ML estimates for real and hypothetical materials:

* InCo (I4/mmm), (101) surface, from the bulk band edges: ML-r²SCAN EA 4.1 eV
* AgRb2SbCl6(110) (Fm-3m, cubic), from the bulk band edges: ML-r²SCAN+rVV10 EA 4.0 eV
* Fr3Tm(PS4)2 (P21/m), (10-1) surface, from the bulk band edges: ML-HSE (remark: 4f levels left out) EA 2.0 eV
* RhVO4(112) (Cmcm, orthorhombic), from the bulk band edges: ML-HSE EA 5.5 eV